Surrogate-model predictions

According to ML-r2SCAN+rVV10, Pm-3m MgPd(110) on Pnma PdSi(101) has an ideal work of separation (W_sep) of 2.41 J m⁻².
According to ML-r2SCAN+rVV10, 2H-AgAlO2(10-10) on top of trigonal SnS2(0001) has an ideal work of separation (W_sep) of 0.32 J m⁻².
At the ML-r2SCAN+rVV10 level, fcc Cu(110) on top of cubic CdTe(110) (remark: this method failed a lab check: work of separation) shows an ideal work of separation (W_sep) of 1.24 J m⁻².
According to ML-r2SCAN+rVV10, trigonal SiTe2(01-11) on top of tetragonal TaAs(001) has an ideal work of separation (W_sep) of 3.4 J m⁻².
According to ML-r2SCAN+rVV10, hexagonal Ti3Se4(10-10) on top of vacancy-ordered double perovskite Cs2ZrCl6(100) (remark: this method failed a lab check: work of separation) has an ideal work of separation (W_sep) of 0.54 J m⁻².
According to ML-r2SCAN+rVV10, Pbam Ru5Si3(010) on P4/nmm LaOF(001) (remark: this method failed a lab check: work of separation) has an ideal work of separation (W_sep) of 1.21 J m⁻².
According to ML-r2SCAN+rVV10, C15 NdPt2(110) on top of columbite CaNb2O6(010) (remark: this method failed a lab check: work of separation) has an ideal work of separation (W_sep) of 1.61 J m⁻².
At the ML-r2SCAN+rVV10 level, Fm-3m Yb(110) on Fd-3m Si(110) (remark: this method failed a lab check: work of separation) shows an ideal work of separation (W_sep) of 3 J m⁻².
According to ML-r2SCAN+rVV10, tetragonal Sr3Ti2O7(001) on top of tetragonal LaOBr(001) has an ideal work of separation (W_sep) of 0.33 J m⁻².
At the ML-r2SCAN+rVV10 level, Fm-3m Ir(110) on Pnma PbBr2(001) (remark: this method failed a lab check: work of separation) shows an ideal work of separation (W_sep) of 1.28 J m⁻².
At the ML-r2SCAN+rVV10 level, hexagonal Mg(0001) on top of tetragonal KAgO(101) (remark: this method failed a lab check: work of separation) shows an ideal work of separation (W_sep) of 0.8 J m⁻².
According to ML-r2SCAN+rVV10, Pm-3n W(110) on P42/mmc PtS(101) (remark: this method failed a lab check: work of separation) has an ideal work of separation (W_sep) of 3.45 J m⁻².
According to ML-r2SCAN+rVV10, Fm-3m NiSi2(110) on Fd-3m YIr2(111) has an ideal work of separation (W_sep) of 3.44 J m⁻².
At the ML-r2SCAN+rVV10 level, I4/mcm Zr2Ni(110) on Fm-3m Ag(111) shows an ideal work of separation (W_sep) of 2.71 J m⁻².
At the ML-r2SCAN+rVV10 level, Fe(110) in contact with TiAl-terminated Ti3AlN(111) (remark: this method has passed no lab check, and failed one on pairs that react) shows a separation work of 4.79 J m⁻².
According to ML-r2SCAN+rVV10, Au(001) in contact with TaSi2(11−21) (remark: this method has passed no lab check, and failed one on pairs that react) has a separation work of 2.76 J m⁻².